Estimated by a model fitted to DFT

orthorhombic RuB2(001) grown on tetragonal TiSb2(110) by ML-estimated r²SCAN+rVV10 -> work of interfacial separation 2.99 J/m2
cubic ZrC(100) grown on tetragonal BaO2(001) by ML-estimated r²SCAN+rVV10 (remark: this method failed a lab check: work of separation) -> work of interfacial separation 1.02 J/m2
P6/mmm La10Si8O3(10-10) on I4/mmm NbGa3(101) by ML-estimated r²SCAN+rVV10 -> work of interfacial separation 2.5 J/m2
monoclinic CuAl(001) grown on L21 Co2FeAl(100) by ML-estimated r²SCAN+rVV10 -> work of interfacial separation 4.9 J/m2
rhombohedral Th3N4(0001) grown on orthorhombic YCuS2(001) by ML-estimated r²SCAN+rVV10 -> work of interfacial separation 0.85 J/m2
R-3m Ca2PI(0001) on P21/m PbTi3O7(001) by ML-estimated r²SCAN+rVV10 -> work of interfacial separation 0.24 J/m2
Ir(001)/N-terminated δ-MoN-structured MoN(11−20) interface by ML-estimated r²SCAN+rVV10 (remark: this method has passed no lab check, and failed one on pairs that react) -> work of separation (WoS) 2.75 J/m2
Im-3m Ra(100) on R-3c Cr2O3(01-12) by ML-estimated r²SCAN+rVV10 (remark: this method failed a lab check: work of separation) -> work of interfacial separation 1.4 J/m2
P4/mmm CuAu(001) on R-3m RbHoS2(10-14) by ML-estimated r²SCAN+rVV10 (remark: this method failed a lab check: work of separation) -> work of interfacial separation 1.34 J/m2
tetragonal InGaSb2(001) [zincblende (100)] grown on chalcopyrite ZnSnSb2(100) by ML-estimated r²SCAN+rVV10 -> work of interfacial separation 0.83 J/m2
pyrite-type PdAs2(100) grown on orthorhombic BiInO3(100) by ML-estimated r²SCAN+rVV10 (remark: this method failed a lab check: work of separation) -> work of interfacial separation 0.95 J/m2
orthorhombic ZrPtGe(100) grown on cubic KMgF3(100) by ML-estimated r²SCAN+rVV10 (remark: this method failed a lab check: work of separation) -> work of interfacial separation 1.24 J/m2
B27-TiB(101) grown on cubic YIr2(100) by ML-estimated r²SCAN+rVV10 -> work of interfacial separation 4.14 J/m2
Mo(110)/rock salt-structured TiC(110) interface by ML-estimated r²SCAN+rVV10 (remark: this method has passed no lab check, and failed one on pairs that react) -> work of separation (WoS) 5.23 J/m2
P4/nmm HfSiS(001) on R-3c Al2O3(01-12) by ML-estimated r²SCAN+rVV10 (remark: this method failed a lab check: work of separation) -> work of interfacial separation 0.98 J/m2
orthorhombic ZrPtGe(001) grown on xenotime TbPO4(100) by ML-estimated r²SCAN+rVV10 (remark: this method failed a lab check: work of separation) -> work of interfacial separation 0.93 J/m2
Fm-3m ThP(100) on Pa-3 CuS2(100) by ML-estimated r²SCAN+rVV10 -> work of interfacial separation 1.89 J/m2
trigonal Ni2In3(10-10) grown on tetragonal K2PdCl4(100) by ML-estimated r²SCAN+rVV10 (remark: this method failed a lab check: work of separation) -> work of interfacial separation 0.44 J/m2
Fm-3m LaH2(111) on I4/mmm Ca4As2O(101) by ML-estimated r²SCAN+rVV10 (remark: this method failed a lab check: work of separation) -> work of interfacial separation 0.96 J/m2
AlB2-type YSi2(11-20) grown on cubic CdF2(110) by ML-estimated r²SCAN+rVV10 (remark: this method failed a lab check: work of separation) -> work of interfacial separation 1.32 J/m2
tetragonal TmOI(001) grown on cubic NaCl(100) by ML-estimated r²SCAN+rVV10 -> work of interfacial separation 0.25 J/m2
P21/c MoO2(10-1) on R-3 La4Ti3O12(0001) by ML-estimated r²SCAN+rVV10 (remark: this method failed a lab check: work of separation) -> work of interfacial separation 1.06 J/m2
orthorhombic AgCuS(100) grown on rhombohedral InSe(0001) by ML-estimated r²SCAN+rVV10 -> work of interfacial separation 0.24 J/m2
Fm-3m Cs2PtCl6(111) on R-3m RbDyO2(0001) by ML-estimated r²SCAN+rVV10 -> work of interfacial separation 0.44 J/m2
monoclinic InTaO4(010) grown on monoclinic Ta2O5(111) by ML-estimated r²SCAN+rVV10 -> work of interfacial separation 1.84 J/m2
Pm-3m TiTc(100) on P21 HfZrO4(001) [ferroelectric hafnia (100)] by ML-estimated r²SCAN+rVV10 (remark: this method failed a lab check: work of separation) -> work of interfacial separation 2.08 J/m2
orthorhombic CaAg(001) grown on tetragonal Si3Ge(112) [diamond structure (110)] by ML-estimated r²SCAN+rVV10 (remark: this method failed a lab check: work of separation) -> work of interfacial separation 2.2 J/m2
Fm-3m Al(111) on I4/mmm SrO2(001) by ML-estimated r²SCAN+rVV10 (remark: this method failed a lab check: work of separation) -> work of interfacial separation 5.92 J/m2
hexagonal SrAs(10-10) grown on orthorhombic BaPdS2(110) by ML-estimated r²SCAN+rVV10 -> work of interfacial separation 0.82 J/m2
cubic La(100) grown on cubic Li3Sb(100) by ML-estimated r²SCAN+rVV10 (remark: this method failed a lab check: work of separation) -> work of interfacial separation 1.09 J/m2
L12 ThRh3(100) grown on orthorhombic ZrSi(010) by ML-estimated r²SCAN+rVV10 -> work of interfacial separation 4.99 J/m2
orthorhombic YGe(001) grown on orthorhombic Co2Si(001) by ML-estimated r²SCAN+rVV10 -> work of interfacial separation 2.58 J/m2